Estimated by a model fitted to DFT

* low quartz (SiO$_{2}$), pair made of copper incorporated on the silicon sublattice and a vanadium interstitial defect: ML-predicted HSE06 hybrid DFT binding energy E$_{b}$ (energy released on pairing) for Cu$_{\mathrm{Si}}$[2-] + vanadium$_{\mathrm{i}}$[1+] -> (Cu$_{\mathrm{Si}}$–vanadium$_{\mathrm{i}}$)[1-] 4.34 eV
* diamond cubic Si, Lu$_{\mathrm{Si}}$–Si$_{\mathrm{i}}$ pair: ML-estimated HSE06 hybrid DFT binding energy E$_{b}$ (energy released on pairing) for Fermi energy at the valence band edge 1.54 eV
* o-HfO$_{2}$ (Pca2$_{1}$), V$_{\mathrm{O}}$–Cu$_{\mathrm{i}}$ pair: surrogate HSE06 hybrid DFT binding energy E$_{b}$ (energy released on pairing) for Fermi energy at the conduction band edge 1.15 eV
* sinoite (Si$_{2}$N$_{2}$O), Ca$_{\mathrm{Si}}$–N$_{\mathrm{i}}$ pair: ML-estimated HSE06 hybrid DFT binding energy E$_{b}$ (energy released on pairing) for Ca$_{\mathrm{Si}}$[2-] + N$_{\mathrm{i}}$[0] -> (Ca$_{\mathrm{Si}}$–N$_{\mathrm{i}}$)[2-] 0.64 eV
* β-Si$_{3}$N$_{4}$, Ta$_{\mathrm{Si}}$–Cr$_{\mathrm{i}}$ pair: surrogate HSE06 hybrid DFT binding energy E$_{b}$ (energy released on pairing) for neutral pair from neutral constituents 1.52 eV
* theta-Al$_{2}$O$_{3}$, Ta$_{\mathrm{Al}}$–V$_{\mathrm{O}}$ pair: ML-predicted HSE06 hybrid DFT binding energy E$_{b}$ (energy released on pairing) for Fermi energy at mid-gap 0.47 eV
* hexagonal BN, C$_{\mathrm{B}}$–Zr$_{\mathrm{B}}$ pair: surrogate HSE06 hybrid DFT binding energy E$_{b}$ (energy released on pairing) for Fermi energy at mid-gap 0 eV
* ZnGaInO$_{4}$ (P2/m), Ti$_{\mathrm{In}}$–Zr$_{\mathrm{In}}$ pair, ordered alloy phase: ML-HSE06 hybrid DFT binding energy E$_{b}$ (energy released on pairing) for Ti$_{\mathrm{In}}$[1+] + Zr$_{\mathrm{In}}$[1+] -> (Ti$_{\mathrm{In}}$–Zr$_{\mathrm{In}}$)[2+] -0.15 eV
* β-Ga2O3 (C2/m), Zr on Ga's site next to interstitial Co: ML-predicted HSE06 hybrid DFT binding energy E$_{b}$ (energy released on pairing) for Fermi energy at mid-gap -0.9 eV
* monoclinic ZrO$_{2}$, La$_{\mathrm{Zr}}$–Zn$_{\mathrm{Zr}}$ pair: ML-estimated HSE06 hybrid DFT binding energy E$_{b}$ (energy released on pairing) for La$_{\mathrm{Zr}}$[1-] + Zn$_{\mathrm{Zr}}$[0] -> (La$_{\mathrm{Zr}}$–Zn$_{\mathrm{Zr}}$)[1-] 1.24 eV
* rutile SnO2 (P42/mnm), Ti on Sn's site next to Zn on Sn's site: ML-predicted HSE06 hybrid DFT binding energy E$_{b}$ (energy released on pairing) for Ti$_{\mathrm{Sn}}$[0] + Zn$_{\mathrm{Sn}}$[1+] -> (Ti$_{\mathrm{Sn}}$–Zn$_{\mathrm{Sn}}$)[1+] 0.7 eV
* 3C-SiC (F-43m), Zn on C's site next to interstitial K: estimated HSE06 hybrid DFT binding energy E$_{b}$ (energy released on pairing) for Zn$_{\mathrm{C}}$[1+] + K$_{\mathrm{i}}$[1+] -> (Zn$_{\mathrm{C}}$–K$_{\mathrm{i}}$)[2+] 0.16 eV
* ordered Hf$_{0.5}$Zr$_{0.5}$O$_{2}$ (Pc), Ba$_{\mathrm{Zr}}$–Sr$_{\mathrm{Zr}}$ pair, ordered alloy phase: ML-predicted HSE06 hybrid DFT binding energy E$_{b}$ (energy released on pairing) for neutral pair from neutral constituents 0.94 eV
* diamond-cubic Ge (Fd$\bar{3}$m), B$_{\mathrm{Ge}}$–Mg$_{\mathrm{Ge}}$ pair: ML-HSE06 hybrid DFT binding energy E$_{b}$ (energy released on pairing) for B$_{\mathrm{Ge}}$[1-] + Mg$_{\mathrm{Ge}}$[2-] -> (B$_{\mathrm{Ge}}$–Mg$_{\mathrm{Ge}}$)[3-] -0.39 eV
* zinc-blende GaAs (F$\bar{4}$3m), Na$_{\mathrm{Ga}}$–Cu$_{\mathrm{i}}$ pair: ML-predicted HSE06 hybrid DFT binding energy E$_{b}$ (energy released on pairing) for Na$_{\mathrm{Ga}}$[1-] + Cu$_{\mathrm{i}}$[1+] -> (Na$_{\mathrm{Ga}}$–Cu$_{\mathrm{i}}$)[0] 0.77 eV
* sphalerite (ZnS), Lu$_{\mathrm{Zn}}$–Ti$_{\mathrm{Zn}}$ pair: ML-predicted HSE06 hybrid DFT binding energy E$_{b}$ (energy released on pairing) for Fermi energy at the valence band edge -0.69 eV
* zinc-blende Si$_{0.5}$Ge$_{0.5}$, Br$_{\mathrm{Ge}}$–Nb$_{\mathrm{Ge}}$ pair, ordered alloy phase: ML-HSE06 hybrid DFT binding energy E$_{b}$ (energy released on pairing) for Br$_{\mathrm{Ge}}$[1+] + Nb$_{\mathrm{Ge}}$[1+] -> (Br$_{\mathrm{Ge}}$–Nb$_{\mathrm{Ge}}$)[2+] 0.35 eV
* 2H-MoS$_{2}$ (P6$_{3}$/mmc), Re$_{\mathrm{Mo}}$–Ti$_{\mathrm{Mo}}$ pair: surrogate HSE06 hybrid DFT binding energy E$_{b}$ (energy released on pairing) for Re$_{\mathrm{Mo}}$[1+] + Ti$_{\mathrm{Mo}}$[1-] -> (Re$_{\mathrm{Mo}}$–Ti$_{\mathrm{Mo}}$)[0] 0.44 eV
* zinc-blende InP, Cu$_{\mathrm{In}}$–Na$_{\mathrm{In}}$ pair: ML-predicted HSE06 hybrid DFT binding energy E$_{b}$ (energy released on pairing) for Cu$_{\mathrm{In}}$[0] + Na$_{\mathrm{In}}$[0] -> (Cu$_{\mathrm{In}}$–Na$_{\mathrm{In}}$)[0] 0.79 eV
* cubic Y$_{2}$O$_{3}$, Mo$_{\mathrm{Y}}$–Sn$_{\mathrm{Y}}$ pair: estimated HSE06 hybrid DFT binding energy E$_{b}$ (energy released on pairing) for neutral pair from neutral constituents 1.23 eV
* wurtzite AlN (P63mc), O on N's site next to O on N's site: surrogate HSE06 hybrid DFT binding energy E$_{b}$ (energy released on pairing) for O$_{\mathrm{N}}$[1-] + O$_{\mathrm{N}}$[1+] -> (O$_{\mathrm{N}}$–O$_{\mathrm{N}}$)[0] 1.17 eV
* hexagonal La$_{2}$O$_{3}$, Cd$_{\mathrm{La}}$–Ni$_{\mathrm{La}}$ pair: surrogate HSE06 hybrid DFT binding energy E$_{b}$ (energy released on pairing) for Cd$_{\mathrm{La}}$[1-] + Ni$_{\mathrm{La}}$[3-] -> (Cd$_{\mathrm{La}}$–Ni$_{\mathrm{La}}$)[4-] 0.1 eV
* bixbyite In$_{2}$O$_{3}$ (Ia$\bar{3}$), Ca$_{\mathrm{In}}$–Ga$_{\mathrm{In}}$ pair: ML-predicted HSE06 hybrid DFT binding energy E$_{b}$ (energy released on pairing) for Fermi energy at the conduction band edge 0.07 eV
* cubic ZnSe, Ti$_{\mathrm{Zn}}$–V$_{\mathrm{Zn}}$ pair: ML-HSE06 hybrid DFT binding energy E$_{b}$ (energy released on pairing) for Ti$_{\mathrm{Zn}}$[1+] + V$_{\mathrm{Zn}}$[2-] -> (Ti$_{\mathrm{Zn}}$–V$_{\mathrm{Zn}}$)[1-] 0.92 eV